Estimated by a model fitted to DFT

Q: What does ML-estimated r2SCAN+rVV10 give for Ag₂BaSnS₄(001) on a K₂PdCl₄(001) substrate?
A: The ideal work of separation (W_sep) is 0.32 J m⁻².

Q: What does ML-estimated r2SCAN+rVV10 give for NiAl(110) on a GaGeTe(0001) substrate (remark: this method failed a lab check: work of separation)?
A: The ideal work of separation (W_sep) is 0.37 J m⁻².

Task: estimate the ML-estimated r2SCAN+rVV10 result for the interface between Hf(0001) and Al-terminated V₂AlC(0001) (remark: this method has passed no lab check, and failed one on pairs that react).
Answer: separation work 3.57 J m⁻²

Task: estimate the ML-estimated r2SCAN+rVV10 result for Pm-3m ThTe(110) on Pa-3 PdSb2(100).
Answer: ideal work of separation (W_sep) 1.67 J m⁻²

Q: What does ML-estimated r2SCAN+rVV10 give for Re(0001) on a Na₂S(111) substrate (remark: this method failed a lab check: work of separation)?
A: The ideal work of separation (W_sep) is 0.57 J m⁻².

Q: What does ML-estimated r2SCAN+rVV10 give for MnPt(001) on a Pt₂Si₃(101̄0) substrate?
A: The ideal work of separation (W_sep) is 3.24 J m⁻².

Task: estimate the ML-estimated r2SCAN+rVV10 result for Fm-3m Cu(110) on Pnnm In4Te3(010) (remark: this method failed a lab check: work of separation).
Answer: ideal work of separation (W_sep) 0.94 J m⁻²

Task: estimate the ML-estimated r2SCAN+rVV10 result for Ni(001) on MoO3(100) (molybdite structure) (remark: this method failed a lab check: a work of adhesion's change between two substrates).
Answer: separation work 1.65 J m⁻²

Task: estimate the ML-estimated r2SCAN+rVV10 result for Pt₂Te₃(0001) on a WSi₂(110) substrate.
Answer: ideal work of separation (W_sep) 1.19 J m⁻²

Q: What does ML-estimated r2SCAN+rVV10 give for La₂BiO₂(101) on a Cr₃C(011) substrate?
A: The ideal work of separation (W_sep) is 2.38 J m⁻².

Task: estimate the ML-estimated r2SCAN+rVV10 result for RuB₂(100) on an Ag₂BaGeS₄(100) substrate (remark: this method failed a lab check: work of separation).
Answer: ideal work of separation (W_sep) 1.46 J m⁻²

Task: estimate the ML-estimated r2SCAN+rVV10 result for PtTe₂(0001) on a KDyS₂(0001) substrate (remark: this method failed a lab check: work of separation).
Answer: ideal work of separation (W_sep) 0.28 J m⁻²

Task: estimate the ML-estimated r2SCAN+rVV10 result for TaNi₃(010) on a Ni₂In₃(0001) substrate.
Answer: ideal work of separation (W_sep) 3.38 J m⁻²

Task: estimate the ML-estimated r2SCAN+rVV10 result for MgCu₂(110) on a BeSiN₂(010) substrate (remark: this method failed a lab check: work of separation).
Answer: ideal work of separation (W_sep) 1.9 J m⁻²

Task: estimate the ML-estimated r2SCAN+rVV10 result for TaB₂(0001) on a Nb₃Pt(110) substrate.
Answer: ideal work of separation (W_sep) 5.95 J m⁻²

Q: What does ML-estimated r2SCAN+rVV10 give for the interface between Al₃Sc(111) and PbWO₄(101) (remark: this method failed a lab check: a work of adhesion's change between two substrates)?
A: The separation work is 0.74 J m⁻².